Machine-learning estimates, not calculations

We ran ML-estimated HSE06 on the W_Ga-Zr_Ga pair in β-Ga2O3 and found that its pair binding energy (W_Ga(+2) + Zr_Ga(+1) → W_Ga–Zr_Ga(+3)) is -0.65 eV.
When C replacing an O atom next to a Se_O substitution in monoclinic ZrO2 (P21/c) is calculated with ML-predicted HSE06 (remark: shallow levels aren't counted), the ε(+8/+6) referenced to the valence band edge is 0.71 eV.
We ran estimated HSE06 on the V_Ga-N_i complex in wurtzite GaN (P63mc) (remark: shallow levels aren't counted) and found that its position of the +2/+1 level above the VBM is 0.73 eV.
We ran ML-predicted HSE06 on a Zn atom at an interstitial site beside Sr on the Zn site in wurtzite ZnO and found that its defect-pair binding energy for Sr_Zn(0) + Zn_i(+2) → Sr_Zn–Zn_i(+2) is 0.38 eV.